Learned estimates of DFT results for real and hypothetical materials:

compound & functional & remark & conduction band discontinuity (insulator relative to the semiconductor) [eV] \\
\hline
a-In$_{2}$Ge$_{2}$O$_{5}$/GaN stack & ML-r2SCAN with hybrid band edges & a learned potential made the glass; this method failed a lab check & -0.88 \\
a-Sr$_{0.8}$Si$_{0.2}$O$_{1.2}$/AlGaAs$_{2}$ stack & ML-r2SCAN with hybrid band edges & a learned potential made the glass; this method failed a lab check & 1.02 \\
a-Tm$_{2}$O$_{3}$/Si stack & ML-r2SCAN with hybrid band edges & a learned potential made the glass; this method failed a lab check; 4f levels left out & 1.60 \\
a-P$_{0.7}$In$_{0.3}$O$_{2.2}$/4H-SiC stack & ML-r2SCAN with hybrid band edges & a learned potential made the glass; this method failed a lab check & 1.95 \\
a-Si$_{0.6}$Nb$_{0.4}$O$_{1.6}$N$_{0.4}$/GaN stack & ML-r2SCAN with hybrid band edges & a learned potential made the glass; this method failed a lab check & 1.32 \\
amorphous Ho0.6Hf0.4O1.7 on monolayer MoTe2 & ML-r2SCAN with hybrid band edges & a learned potential made the glass; this method failed a lab check; 4f levels left out & 2.57 \\
amorphous Si0.7Al0.3N1.23 on 4H-SiC & ML-r2SCAN with hybrid band edges & a learned potential made the glass; this method failed a lab check & 1.11 \\
a-La$_{0.5}$Er$_{0.5}$O$_{1.09}$N$_{0.27}$/4H-SiC stack & ML-r2SCAN with hybrid band edges & a learned potential made the glass; this method failed a lab check; 4f levels left out & -0.13 \\
a-Nb$_{0.6}$Zr$_{0.4}$O$_{2.3}$/Ge stack & ML-r2SCAN with hybrid band edges & a learned potential made the glass; this method failed a lab check & 1.35 \\
a-Y$_{0.7}$Ti$_{0.3}$O$_{1.41}$N$_{0.16}$/WS$_{2}$ monolayer stack & ML-r2SCAN with hybrid band edges & a learned potential made the glass; this method failed a lab check & 2.46 \\
a-Y$_{0.7}$Hf$_{0.3}$O$_{1.65}$/Si$_{3}$Ge stack & ML-r2SCAN with hybrid band edges & a learned potential made the glass; this method failed a lab check & 1.91 \\
a-AlBP$_{2}$/4H-SiC stack & ML-r2SCAN with hybrid band edges & a learned potential made the glass; this method failed a lab check & 0.42 \\
a-Hf$_{0.5}$Zr$_{0.5}$O$_{1.71}$N$_{0.19}$/MoSe$_{2}$ monolayer stack & ML-r2SCAN with hybrid band edges & a learned potential made the glass; this method failed a lab check & 1.53 \\
a-Sn$_{0.8}$Ti$_{0.2}$O$_{2}$/4H-SiC stack & ML-r2SCAN with hybrid band edges & a learned potential made the glass; this method failed a lab check & -1.48 \\
amorphous SiTiO4 on GaN & ML-r2SCAN with hybrid band edges & a learned potential made the glass; this method failed a lab check & 1.61 \\
amorphous InLaO3 on GaN & ML-r2SCAN with hybrid band edges & a learned potential made the glass; this method failed a lab check & -0.19 \\
a-Sm$_{0.9}$P$_{0.1}$O$_{1.6}$/4H-SiC stack & ML-r2SCAN with hybrid band edges & a learned potential made the glass; this method failed a lab check; 4f levels left out & 0.25 \\
a-Y$_{0.9}$Ga$_{0.1}$O$_{1.5}$/GaN stack & ML-r2SCAN with hybrid band edges & a learned potential made the glass; this method failed a lab check & 1.30 \\
a-Mg$_{2}$Y$_{2}$O$_{5}$/InGaAs$_{2}$ stack & ML-r2SCAN with hybrid band edges & a learned potential made the glass; this method failed a lab check & 2.50 \\
amorphous Sc0.8B0.2O1.5 on 4H-SiC & ML-r2SCAN with hybrid band edges & a learned potential made the glass; this method failed a lab check & 0.94 \\
a-Ti$_{0.7}$Hf$_{0.3}$O$_{2}$/WS$_{2}$ monolayer stack & ML-r2SCAN with hybrid band edges & a learned potential made the glass; this method failed a lab check & 0.35 \\
amorphous Ge0.9Nb0.1O2.05 on GaN & ML-r2SCAN with hybrid band edges & a learned potential made the glass; this method failed a lab check & 1.09 \\
a-P$_{2}$O$_{5}$/GaP stack & ML-r2SCAN with hybrid band edges & a learned potential made the glass; this method failed a lab check & 3.64 \\
a-Si$_{0.7}$Ca$_{0.3}$O$_{1.7}$/MoS$_{2}$ monolayer stack & ML-r2SCAN with hybrid band edges & a learned potential made the glass; this method failed a lab check & 3.02 \\